# Properties predicted by machine learning for known or invented materials (not first-principles results)

When Ir₂GaSc₄Ba₈O₂₀ (C2/c) is calculated with ML-HSE, the estimated band gap is 1.22 eV.

When Tl₂Ca(SeO₄)₂·6H₂O (P2₁/c) is calculated with ML-HSE, the estimated band gap is 5.55 eV.

When HgBaK₂Sb₂ (F222) is calculated with ML-HSE, the estimated band gap is 0.97 eV.

When CoMn₃Sr₄Ba₄Sb₈ (C2/m) is calculated with ML-HSE, the estimated band gap is 0.66 eV.

We ran ML-HSE06+D3 on Bi₂SrNa₄ (P2₁/m) and found that its estimated band gap is 0.32 eV.

When LiScIn3Ni4Ag3F24 (C2/c) is calculated with ML-HSE, the estimated band gap is 3.77 eV.

We ran ML-HSE on MoK₂Rb₃Br₆ (C2/m) and found that its estimated band gap is 3.68 eV.

When UScTe₆ (R3m) is calculated with ML-HSE, the estimated band gap is 0.00 eV.